# ML estimates

We ran ML-r²SCAN on lead aluminate in Ama2 (T/K = 300) and found that its isotopically pure lattice thermal conductivity is 2.3 W/mK. We ran ML-r²SCAN on Ba5Bi2OSe in P4/mmm (T/K = 300) and found that its isotopically pure lattice thermal conductivity is 1.0 W/mK. When Mg16ZrAl12 in R3m is calculated with ML-r²SCAN, the bulk resistivity at room temperature is 30 uOhm cm. When O on Sb's site in La3SbO3 in C2/m is calculated with ML-HSE (remark: further charges may be stable), the (+1/0) defect level above the top of the valence band is 0.4 eV. We ran ML-r²SCAN on CsSr2HoB4O10 in Pbcm and found that its E_form is -3.0 eV atom⁻¹. We ran ML-r²SCAN on the (0001) surface of Hf2Au3Zn in P-3m1 and found that its workfunction is 4.6 eV. When Te4O9 in R-3 is calculated with ML-r²SCAN+U and HSE06, the static dielectric constant κ is 18. When amorphous silicon aluminum strontium oxide (Al/(Si+Al+Sr) = 0.31, Sr/(Si+Al+Sr) = 0.15) is calculated with an ML model of a learned potential, the volumetric mass density is 2.7 g/cc. We ran ML-r²SCAN on Bi2MnO4 (112) in P4/ncc and found that its surface energy is 0.5 J m-2. When crystalline Sn3VN4 on amorphous HfO2 with 7 O/nm² between them is calculated with ML-r²SCAN (remark: a learned potential made the glass; this method failed a lab check), the eWF is 5.1 eV. We ran ML-RPBE on the (110) surface of Zr6AlCu3AgSn2 in P2221 and found that its ΔE_ads(CO) at the RPBE level is -2.2 eV. When AlSb(110) covered by Zr2Ni is calculated with ML-r²SCAN with HSE06 band edges (remark: this method failed a lab check), the n-type barrier height is 0.8 eV. We ran ML-r²SCAN on amorphous gallium germanium oxide (Ge/(Ga+Ge) = 0.33) (remark: a learned potential made the glass) and found that its ε(0) is 10. When Zn(0001) bonded to Al2O3(11−20) (corundum type) is calculated with ML-r²SCAN+rVV10 with HSE06 band edges, the n-type barrier height is 2.6 eV. When a neutral Ag vacancy in Ag2ZnGeS4 in I-4 (Ag-rich) is calculated with ML-r²SCAN, the defect formation enthalpy ΔHf is 1.0 eV. We ran ML-r²SCAN+rVV10 with HSE06 band edges on fcc Pd(111) on rhombohedral RhF3(0001) (remark: this method failed a lab check) and found that its n-type barrier height is 1.6 eV. We ran ML-r²SCAN+rVV10 with HSE06 band edges on monolayer MoS2/RhTe2 (remark: this method failed a lab check) and found that its n-type barrier height is 0.8 eV. When orthorhombic SrH2(001) covered by hexagonal Sm(0001) is calculated with ML-r²SCAN+rVV10 (remark: this method failed a lab check), the work per unit area to separate the interface into two free surfaces is 1.1 J m-2. We ran ML-HSE on amorphous Al37Si37Sc21Ta5 oxynitride with 6% N (remark: a learned potential made the glass) and found that its estimated gap with tail states is 4.9 eV. When ordered Sc0.2Al0.8N (0001) in P63mc is calculated with ML-r²SCAN, the ionization potential is 4.7 eV. We ran ML-r²SCAN on a crystalline MoCoC2/a-HfSiO4 gate stack (remark: a learned potential made the glass; this method failed a lab check) and found that its eWF is 4.8 eV. When a-Ga–Ge–Sb (48 at.% Ga, 5 at.% Ge and 47 at.% Sb) is calculated with ML-r²SCAN+rVV10 (remark: a learned potential made the glass), the volumetric mass density is 5.8 g/cc. When a Cd3Ti/a-ZrO2 gate stack, with 2 O/nm² at the interface is calculated with ML-r²SCAN (remark: a learned potential made the glass), the unrelaxed W_sep is 2.7 J m-2. We ran ML-r²SCAN on amorphous Hf49Y45Ta6 oxide (remark: a learned potential made the glass) and found that its ε(0) is 20.